Machine-learning estimates:

Crystal  Method  Remark  Static dielectric constant
amorphous C42La24Ti17Si17 oxide  ML-r2SCAN meta-GGA  a learned potential made the glass  12.1
amorphous (SiO2)0.806(Nb2O5)0.075(HfO2)0.118  ML-r2SCAN meta-GGA  a learned potential made the glass  5.68